Machine-learning estimates, not calculations

baddeleyite-type hafnium oxide, complex formed by an aluminum atom occupying a hafnium lattice site and a lithium atom occupying a hafnium lattice site by ML-HSE06 (remark: shallow levels aren't counted) => transition level above valence band (-2/-4) 2.26 eV
α-quartz GeO2 (P3121), Lu on Ge's site next to interstitial Na by ML-predicted HSE06 (remark: shallow levels aren't counted) => transition level above valence band (0/-2) 5.46 eV
4H-silicon carbide, complex formed by a bismuth atom occupying a carbon lattice site and interstitial manganese by ML-predicted HSE06 (remark: shallow levels aren't counted) => transition level above valence band (0/-1) 2.83 eV
monoclinic ZrO2 (P21/c), Lu on Zr's site next to a vacancy of O by ML-HSE06 (remark: shallow levels aren't counted) => transition level above valence band (-1/-2) 5.21 eV
alpha-alumina, complex formed by a phosphorus atom occupying an aluminum lattice site and a zirconium atom occupying an aluminum lattice site by ML-estimated HSE06 (remark: shallow levels aren't counted) => transition level above valence band (-1/-2) 6.67 eV